Machine-learning estimates, not calculations

CuAlS2 (110)/CaF2 (110) interface
functional: ML-estimated r2SCAN+rVV10
work of separation W_sep: 1.03 J m⁻²

Zr (10-11)/ZrIr3 (111) interface
functional: ML-estimated r2SCAN+rVV10
work of separation W_sep: 4.92 J m⁻²

P63/mmc Zn(0001) on P63/m Si3N4(10-10)
functional: ML-estimated r2SCAN+rVV10
remark: this method failed a lab check: work of separation
work of separation W_sep: 1.69 J m⁻²

Rh (100)/ZrRh3 (111) interface
functional: ML-estimated r2SCAN+rVV10
work of separation W_sep: 4.86 J m⁻²

hexagonal C (0001)/MoB (001) interface
functional: ML-estimated r2SCAN+rVV10
work of separation W_sep: 0.41 J m⁻²

YZn (100)/Sb2Te2Se (0001) interface
functional: ML-estimated r2SCAN+rVV10
remark: this method failed a lab check: work of separation
work of separation W_sep: 2.44 J m⁻²

BaS3 (100)/As2Te3 (100) interface
functional: ML-estimated r2SCAN+rVV10
work of separation W_sep: 0.27 J m⁻²

Pnma Ni2Si(101) on Immm Ti3B4(001)
functional: ML-estimated r2SCAN+rVV10
work of separation W_sep: 4.13 J m⁻²

Ce(001) on NiSi(210) (MnP structure)
functional: ML-estimated r2SCAN+rVV10
remark: this method has passed no lab check, and failed one on pairs that react
work of separation W_sep: 3.4 J m⁻²

Ba2ZnO3 (001)/ZnSe (110) interface
functional: ML-estimated r2SCAN+rVV10
work of separation W_sep: 1.22 J m⁻²

LiZn (100)/Nb2C (201) interface
functional: ML-estimated r2SCAN+rVV10
work of separation W_sep: 2.9 J m⁻²

LaSeF (10-10)/monoclinic HfO2 (10-1) interface
functional: ML-estimated r2SCAN+rVV10
work of separation W_sep: 0.89 J m⁻²

CuGaSe2 (110)/K2Te (110) interface
functional: ML-estimated r2SCAN+rVV10
work of separation W_sep: 0.57 J m⁻²

P-421m BaS3(100) on I4122 CdAs2(100)
functional: ML-estimated r2SCAN+rVV10
work of separation W_sep: 0.79 J m⁻²

Sr(001) on GeO2(0001) (quartz structure)
functional: ML-estimated r2SCAN+rVV10
remark: this method failed a lab check: a work of adhesion's change between two substrates
work of separation W_sep: 2.34 J m⁻²

PtGe2 (110)/tetragonal HfO2 (100) interface
functional: ML-estimated r2SCAN+rVV10
remark: this method failed a lab check: work of separation
work of separation W_sep: 0.83 J m⁻²

Sr (0001)/HoTl (110) interface
functional: ML-estimated r2SCAN+rVV10
work of separation W_sep: 1.4 J m⁻²

Pm-3m NbO(100) on P4/nmm LaOF(100)
functional: ML-estimated r2SCAN+rVV10
remark: this method failed a lab check: work of separation
work of separation W_sep: 1.32 J m⁻²

NdB3O6 (10-1)/SnF4 (001) interface
functional: ML-estimated r2SCAN+rVV10
work of separation W_sep: 0.41 J m⁻²

Pm-3m Pd3Sn(110) on Pbam Bi2Al4O9(010)
functional: ML-estimated r2SCAN+rVV10
remark: this method failed a lab check: work of separation
work of separation W_sep: 1.02 J m⁻²

ZrIr3 (110)/PtSi (100) interface
functional: ML-estimated r2SCAN+rVV10
work of separation W_sep: 4.73 J m⁻²

HfMo2 (100)/TaAs (001) interface
functional: ML-estimated r2SCAN+rVV10
work of separation W_sep: 5 J m⁻²

IrO2 (100)/BaPd (010) interface
functional: ML-estimated r2SCAN+rVV10
work of separation W_sep: 2.48 J m⁻²

Zr2Ni (110)/Ti (0001) interface
functional: ML-estimated r2SCAN+rVV10
work of separation W_sep: 3.97 J m⁻²

ScPd3 (110)/WC (10-10) interface
functional: ML-estimated r2SCAN+rVV10
work of separation W_sep: 3.62 J m⁻²

CoPt (100)/cubic ZrO2 (111) interface
functional: ML-estimated r2SCAN+rVV10
remark: this method failed a lab check: work of separation
work of separation W_sep: 1.36 J m⁻²

Zr2InN (0001)/BaSnF6 (11-20) interface
functional: ML-estimated r2SCAN+rVV10
remark: this method failed a lab check: work of separation
work of separation W_sep: 3.16 J m⁻²

Co2FeAl (111)/Ir (111) interface
functional: ML-estimated r2SCAN+rVV10
work of separation W_sep: 4.94 J m⁻²

ilmenite-type CaSnO3 (0001)/ZnPtF6 (01-12) interface
functional: ML-estimated r2SCAN+rVV10
work of separation W_sep: 0.68 J m⁻²

W5Si3 (101)/MnS (100) interface
functional: ML-estimated r2SCAN+rVV10
remark: this method failed a lab check: work of separation
work of separation W_sep: 1.85 J m⁻²

VNi3 (101)/hexagonal Co (10-10) interface
functional: ML-estimated r2SCAN+rVV10
work of separation W_sep: 5.56 J m⁻²

NiAl (110)/ruthenium diboride-type RuB2 (110)
functional: ML-estimated r2SCAN+rVV10
remark: this method has passed no lab check, and failed one on pairs that react
work of separation W_sep: 3.49 J m⁻²